Output of a DFT surrogate (not simulated directly).

With ML-r2SCAN meta-GGA, we obtain for the (210) Mo2Te3 surface (space group P-1) an E_vac − E_F of 4.67 eV.

With ML-r2SCAN meta-GGA, we obtain for melt-quenched amorphous 72.6SiO2·21.7La2O3·5.7Al2O3 (remark: a learned potential made the glass) an estimated bandgap energy with band tails included of 4.53 eV.

With ML-r2SCAN+rVV10, we obtain for B3AsP2 (space group Imm2) a static ε_r of 9.2.

With ML-r2SCAN with HSE06 band edges, we obtain for the point defect V_La in LaZnNO (space group P4/nmm) (optimal growth conditions for forming the defect) (remark: further charges may be stable) a formation energy with the Fermi level at midgap of 4.55 eV.